Estimated by a model fitted to DFT

{"compound": "theta-alumina", "space_group": "C2/m", "system": "Ni replacing Al adjacent to Ti replacing Al", "method": "ML-estimated HSE06 hybrid DFT", "remark": "shallow levels aren't counted", "(+/0) donor level above the valence band [eV]": 1.06}